Task: estimate the ML-HSE06+SOC result for an Al0.9375Ga0.0625As0.75Sb0.25/GaSb heterostructure grown on AlSb(001) (remark: this method failed a lab check).
Answer: CBO (GaSb − Al0.9375Ga0.0625As0.75Sb0.25) 0.06 eV

Q: What does ML-HSE06+SOC give for a GaN/InxAl1−xN (x = 0.1875) heterostructure grown on Al0.5Ga0.5N(0001) (remark: this method failed a lab check)?
A: The CBO (In0.1875Al0.8125N − GaN) is 0.27 eV.

Task: estimate the ML-HSE06+SOC result for a ZnxCd1−xTe (x = 0.1875)/CdxMg1−xTe (x = 0.5) heterostructure grown on InP(110) (remark: this method failed a lab check).
Answer: CBO (Cd0.5Mg0.5Te − Zn0.1875Cd0.8125Te) 0.23 eV

Q: What does ML-HSE06+SOC give for a ZnxCd1−xS (x = 0.5)/In0.5625Al0.4375As0.3125P0.6875 heterostructure grown on GaAs(110) (remark: this method failed a lab check)?
A: The CBO (In0.5625Al0.4375As0.3125P0.6875 − Zn0.5Cd0.5S) is 0.45 eV.

Q: What does ML-HSE06+SOC give for an In0.5625Ga0.4375As0.125P0.875/InxGa1−xAs (x = 0.125) heterostructure grown on GaAs(110) (remark: this method failed a lab check)?
A: The CBO (In0.125Ga0.875As − In0.5625Ga0.4375As0.125P0.875) is -0.19 eV.

Task: estimate the ML-HSE06+SOC result for a ZnS1−xTex (x = 0.0625)/Hg0.1875Zn0.1875Mg0.625S heterostructure grown on In0.25Ga0.75As(110) (remark: this method failed a lab check).
Answer: CBO (Hg0.1875Zn0.1875Mg0.625S − ZnS0.9375Te0.0625) -0.05 eV

Task: estimate the ML-HSE06+SOC result for an InxGa1−xSb (x = 0.0625)/HgxCd1−xSe (x = 0.3125) heterostructure grown on GaAs0.1875Sb0.8125(001) (remark: this method failed a lab check).
Answer: CBO (Hg0.3125Cd0.6875Se − In0.0625Ga0.9375Sb) -0.95 eV

Task: estimate the ML-HSE06+SOC result for an In0.75Ga0.25As0.8125Sb0.1875/In0.75Al0.25As0.75P0.25 heterostructure grown on Al0.5Ga0.5P(001) (remark: this method failed a lab check).
Answer: CBO (In0.75Al0.25As0.75P0.25 − In0.75Ga0.25As0.8125Sb0.1875) 0.32 eV

Task: estimate the ML-HSE06+SOC result for In0.125Ga0.875Sb/Al0.9375Ga0.0625Sb on GaSb(001) (remark: this method failed a lab check).
Answer: CBO (Al0.9375Ga0.0625Sb − In0.125Ga0.875Sb) 0.52 eV

Q: What does ML-HSE06+SOC give for In0.625Ga0.375As0.875Sb0.125/AlAs0.25Sb0.75 on AlAs0.25Sb0.75(110) (remark: this method failed a lab check)?
A: The CBO (AlAs0.25Sb0.75 − In0.625Ga0.375As0.875Sb0.125) is 1.22 eV.

Q: What does ML-HSE06+SOC give for an In0.125Al0.25Ga0.625As0.25P0.25Sb0.5/In0.375Al0.625As0.125P0.875 heterostructure grown on GaAs(001) (remark: this method failed a lab check)?
A: The CBO (In0.375Al0.625As0.125P0.875 − In0.125Al0.25Ga0.625As0.25P0.25Sb0.5) is -0.21 eV.

Task: estimate the ML-HSE06+SOC result for a MgSe1−xTex (x = 0.8125)/Hg0.375Cd0.625S0.25Te0.75 heterostructure grown on MgSe0.1875Te0.8125(110) (remark: this method failed a lab check).
Answer: CBO (Hg0.375Cd0.625S0.25Te0.75 − MgSe0.1875Te0.8125) -1.50 eV

Task: estimate the ML-HSE06+SOC result for a HgxZn1−xS (x = 0.6875)/AlxGa1−xP (x = 0.5) heterostructure grown on GaAs(001) (remark: this method failed a lab check).
Answer: CBO (Al0.5Ga0.5P − Hg0.6875Zn0.3125S) 1.01 eV

Task: estimate the ML-HSE06+SOC result for In0.5Al0.1875Ga0.3125As/Al0.25Ga0.75As on GaSb(001) (remark: this method failed a lab check).
Answer: CBO (Al0.25Ga0.75As − In0.5Al0.1875Ga0.3125As) 0.16 eV

Q: What does ML-HSE06+SOC give for a Ge1−xSnx (x = 0.0625)/Si1−xSnx (x = 0.0625) heterostructure grown on Si(001) (remark: this method failed a lab check)?
A: The CBO (Si0.9375Sn0.0625 − Ge0.9375Sn0.0625) is -0.36 eV.

Q: What does ML-HSE06+SOC give for Ge/In0.125Al0.875P0.8125Sb0.1875 on Si0.25Ge0.75(110) (remark: this method failed a lab check)?
A: The CBO (In0.125Al0.875P0.8125Sb0.1875 − Ge) is -0.19 eV.

Task: estimate the ML-HSE06+SOC result for an InxGa1−xAs (x = 0.75)/GaAs1−xPx (x = 0.5) heterostructure grown on InP(001) (remark: this method failed a lab check).
Answer: CBO (GaAs0.5P0.5 − In0.75Ga0.25As) 0.57 eV

Q: What does ML-HSE06+SOC give for an InAs1−xPx (x = 0.5625)/Al0.6875Ga0.3125As0.5Sb0.5 heterostructure grown on InP(001) (remark: this method failed a lab check)?
A: The CBO (Al0.6875Ga0.3125As0.5Sb0.5 − InAs0.4375P0.5625) is 0.93 eV.

Task: estimate the ML-HSE06+SOC result for an AlxGa1−xN (x = 0.25)/InxAl1−xN (x = 0.125) heterostructure grown on In0.0625Ga0.9375N(0001) (remark: this method failed a lab check).
Answer: CBO (In0.125Al0.875N − Al0.25Ga0.75N) 0.37 eV

Task: estimate the ML-HSE06+SOC result for an AlP/AlAs1−xSbx (x = 0.9375) heterostructure grown on GaP0.3125Sb0.6875(001) (remark: this method failed a lab check).
Answer: CBO (AlAs0.0625Sb0.9375 − AlP) 0.67 eV

Task: estimate the ML-HSE06+SOC result for an InxGa1−xSb (x = 0.5)/AlxGa1−xSb (x = 0.9375) heterostructure grown on In0.625Al0.375As(001) (remark: this method failed a lab check).
Answer: CBO (Al0.9375Ga0.0625Sb − In0.5Ga0.5Sb) 0.26 eV

Task: estimate the ML-HSE06+SOC result for an InxGa1−xAs (x = 0.5625)/AlxGa1−xAs (x = 0.875) heterostructure grown on In0.75Al0.25As(001) (remark: this method failed a lab check).
Answer: CBO (Al0.875Ga0.125As − In0.5625Ga0.4375As) 0.72 eV

Q: What does ML-HSE06+SOC give for Al0.5Ga0.5Sb/In0.6875Ga0.3125As on InP(001) (remark: this method failed a lab check)?
A: The CBO (In0.6875Ga0.3125As − Al0.5Ga0.5Sb) is -1.00 eV.

Task: estimate the ML-HSE06+SOC result for a MgS1−xSex (x = 0.75)/InxAl1−xSb (x = 0.1875) heterostructure grown on Hg0.25Cd0.75S(001) (remark: this method failed a lab check).
Answer: CBO (In0.1875Al0.8125Sb − MgS0.25Se0.75) -0.01 eV